Calculated results with some random noise added

Calculations on the Li-on-Ga substitution immediately neighbouring one F atom in an interstitial position in wurtzite GaN with approximate HSE06 (remark: Li_Ga–F_i(+1) can rearrange into a lower defect; Li_Ga–F_i(0) can rearrange into a lower defect; Li_Ga–F_i can rearrange into a lower defect) yield a (+1/0) level measured from the valence band maximum of 0.59 eV.

With approximate HSE06, we obtain for the Sn_Si substitutional defect in the first coordination shell of Zr occupying one Si site in α-quartz SiO2 a stabilization energy of the pair in Sn_Si(0) + Zr_Si(0) → Sn_Si–Zr_Si(0) of -0.56 eV.

With approximate HSE06, we obtain for a complex of Al at a Hf site and Ta in place of one Hf atom in monoclinic HfO2 (remark: the host may rearrange around Al_Hf–Ta_Hf(+2); the host may rearrange around Al_Hf(+1)) an energy gain upon Al_Hf(+1) + Ta_Hf(+1) → Al_Hf–Ta_Hf(+2) of 0.37 eV.